Machine-learning estimates, not calculations

surrogate r2SCAN+rVV10 run on P63/mmc Al5C3N(0001) on P41212 SiO2(101) finished: work of separation = 1.6 J/m2
surrogate r2SCAN+rVV10 run on TiN(001) on TaSi2(11−21) (C40 structure) (remark: this method has passed no lab check, and failed one on pairs that react) finished: work of separation = 2.38 J/m2
surrogate r2SCAN+rVV10 run on CoGa(111) [Pm-3m] covered by Ta(110) [Im-3m] finished: work of separation = 4.88 J/m2
surrogate r2SCAN+rVV10 run on P-6m2 TaN(10-10) on P4/mmm TaRu(110) finished: work of separation = 3.76 J/m2
surrogate r2SCAN+rVV10 run on Pr2O3(110) [Ia-3] covered by Rh(100) [Fm-3m] (remark: this method failed a lab check: work of separation) finished: work of separation = 2.07 J/m2
surrogate r2SCAN+rVV10 run on ZrO2(111) [Fm-3m] covered by InN(0001)A [P63mc] finished: work of separation = 1.81 J/m2
surrogate r2SCAN+rVV10 run on YCu5(10-10) [P6/mmm] covered by Er(0001) [P63/mmc] finished: work of separation = 3.03 J/m2
surrogate r2SCAN+rVV10 run on P42/ncm AuBr(001) on Fm-3m MgS(100) finished: work of separation = 0.21 J/m2
surrogate r2SCAN+rVV10 run on P6/mmm LaGa2(10-12) on Fm-3m CsH(110) (remark: this method failed a lab check: work of separation) finished: work of separation = 0.9 J/m2
surrogate r2SCAN+rVV10 run on Pm-3n Nb3Au(100) on Pm-3n V3Ge(100) finished: work of separation = 4.21 J/m2
surrogate r2SCAN+rVV10 run on Pm-3m SrTl(111) on Pca21 ZrO2(210) (remark: this method failed a lab check: work of separation) finished: work of separation = 1.45 J/m2
surrogate r2SCAN+rVV10 run on I41md NbP(001) on I4/mcm BaTe2(112) (remark: this method failed a lab check: work of separation) finished: work of separation = 2.26 J/m2
surrogate r2SCAN+rVV10 run on Ga2AsP(100) [P-4m2] [zincblende (110)] covered by Tc(10-11) [P63/mmc] (remark: this method failed a lab check: work of separation) finished: work of separation = 3.01 J/m2
surrogate r2SCAN+rVV10 run on Li2PdO2(001) [Immm] covered by Cr2AlC(0001) [P63/mmc] (remark: this method failed a lab check: work of separation) finished: work of separation = 1.9 J/m2
surrogate r2SCAN+rVV10 run on I4/mcm Co2B(101) on P63/mcm Hf5Ge3(0001) finished: work of separation = 3.72 J/m2
surrogate r2SCAN+rVV10 run on Cs2ZrCl6(111) [Fm-3m] covered by Ni(100) [Fm-3m] (remark: this method failed a lab check: work of separation) finished: work of separation = 0.48 J/m2